Surrogate-model predictions

Within ML-predicted HSE06, beryllium at an interstitial site neighboring substitutional gallium in diamond cubic silicon is found to have a pair binding energy for Fermi level at the conduction band minimum (energy released on pairing) of 0.15 eV.
Within surrogate HSE06, iron at an interstitial site neighboring gallium substituting for lanthanum in hexagonal lanthanum oxide (No. 164) is found to have a pair binding energy for Fermi level in the middle of the gap (energy released on pairing) of 0.64 eV.
C on Ga's site next to Sn on Ga's site in beta-Ga2O3 (C2/m) was studied in ML-estimated HSE06, where its pair binding energy for Fermi level in the middle of the gap (energy released on pairing) equals -0.12 eV.
Within ML-estimated HSE06, I on O's site next to a vacancy of Hf in monoclinic HfO2 (P21/c) is found to have a pair binding energy for (I_O-Va_Hf)′ formed from I_O^• + Va_Hf′′ (energy released on pairing) of 5.21 eV.
Nitrogen at an interstitial site neighboring phosphorus substituting for silicon in 3C-silicon carbide (No. 216) was studied in estimated HSE06, where its pair binding energy for neutral defects (energy released on pairing) equals 1.43 eV.
Within ML-HSE06, W on Mo's site next to Y on Mo's site in 2H-MoS2 (P63/mmc) is found to have a pair binding energy for (W_Mo-Y_Mo)′ formed from W_Mo^× + Y_Mo′ (energy released on pairing) of -0.04 eV.
Hafnium substituting for indium neighboring beryllium substituting for indium in bixbyite indium oxide (No. 206) was studied in ML-estimated HSE06, where its pair binding energy for (Be_In-Hf_In)^• formed from Be_In^× + Hf_In^• (energy released on pairing) equals 0.2 eV.
Molybdenum substituting for zirconium neighboring manganese substituting for zirconium in monoclinic zirconia (No. 14) was studied in ML-predicted HSE06, where its pair binding energy for (Mn_Zr-Mo_Zr)′′ formed from Mn_Zr′′ + Mo_Zr^× (energy released on pairing) equals 0.13 eV.
Within ML-predicted HSE06, iron at an interstitial site neighboring substitutional tellurium in cubic diamond (carbon) is found to have a pair binding energy for Fermi level at the conduction band minimum (energy released on pairing) of 2.42 eV.
Phosphorus substituting for oxygen neighboring hafnium substituting for silicon in quartz (silica) (No. 154) was studied in surrogate HSE06, where its pair binding energy for Fermi level at the conduction band minimum (energy released on pairing) equals 0.41 eV.
Within ML-HSE06, Nb on Ga's site next to interstitial Cr in wurtzite GaN (P63mc) is found to have a pair binding energy for (Nb_Ga-Cr_i)^× formed from Nb_Ga^× + Cr_i^× (energy released on pairing) of 1.09 eV.
Within surrogate HSE06, Mg on W's site next to Sn on W's site in 2H-WSe2 (P63/mmc) is found to have a pair binding energy for (Mg_W-Sn_W)′ formed from Mg_W′ + Sn_W^× (energy released on pairing) of 0.55 eV.
Substitutional indium neighboring substitutional hafnium in diamond-cubic germanium was studied in ML-estimated HSE06, where its pair binding energy for Fermi level at the valence band maximum (energy released on pairing) equals 0.1 eV.
F on O's site next to Mg on Hf's site in HfSiO4 (I41/amd) was studied in ML-HSE06, where its pair binding energy for (F_O-Mg_Hf)′ formed from F_O^• + Mg_Hf′′ (energy released on pairing) equals 1.37 eV.
Within surrogate HSE06, fluorine at an interstitial site neighboring a vacant oxygen site in HZO (No. 7) (an ordered alloy) is found to have a pair binding energy for (Va_O-F_i)′′′ formed from Va_O′′ + F_i′ (energy released on pairing) of 0.55 eV.
Within ML-predicted HSE06, C on Al's site next to interstitial Al in alpha-Al2O3 (R-3c) is found to have a pair binding energy for (C_Al-Al_i)′′ formed from C_Al′′′ + Al_i^• (energy released on pairing) of 6.53 eV.
Hydrogen at an interstitial site neighboring hafnium substituting for gallium in IGZO (No. 10) (an ordered alloy) was studied in ML-predicted HSE06, where its pair binding energy for Fermi level at the conduction band minimum (energy released on pairing) equals -0.14 eV.
Within estimated HSE06, manganese at an interstitial site neighboring scandium substituting for aluminum in w-aluminum nitride is found to have a pair binding energy for (Sc_Al-Mn_i)^• formed from Sc_Al^× + Mn_i^• (energy released on pairing) of 0.35 eV.
Within ML-predicted HSE06, Re on Ti's site next to Sn on Ti's site in tetragonal SrTiO3 (I4/mcm) is found to have a pair binding energy for Fermi level at the conduction band minimum (energy released on pairing) of -0.1 eV.
Within ML-HSE06, a vacant boron site neighboring zirconium substituting for boron in zincblende boron nitride is found to have a pair binding energy for (Zr_B-Va_B)′′ formed from Zr_B^• + Va_B′′′ (energy released on pairing) of 3.75 eV.
Within estimated HSE06, yttrium substituting for gallium neighboring boron substituting for gallium in zincblende gallium antimonide is found to have a pair binding energy for Fermi level in the middle of the gap (energy released on pairing) of 0.17 eV.
A vacancy of Ge next to a vacancy of Ge in α-quartz GeO2 (P3121) was studied in ML-predicted HSE06, where its pair binding energy for (Va_Ge-Va_Ge)′′ formed from Va_Ge′′ + Va_Ge^× (energy released on pairing) equals 2.3 eV.
Lithium substituting for tungsten neighboring chlorine substituting for sulfur in 2H-tungsten disulfide was studied in ML-estimated HSE06, where its pair binding energy for (Cl_S-Li_W)′′ formed from Cl_S^• + Li_W′′′ (energy released on pairing) equals 2.3 eV.
F on As's site next to Ta on Al's site in zinc-blende AlAs (F-43m) was studied in surrogate HSE06, where its pair binding energy for (F_As-Ta_Al)′ formed from F_As′ + Ta_Al^× (energy released on pairing) equals 1.42 eV.